A fitted model's guesses for possibly hypothetical materials

We ran ML-r2SCAN with HSE06 band edges on HfZn2 deposited on 6H-SiC(0001) (remark: this method failed a lab check) and found that its n-SBH is 0.75 eV.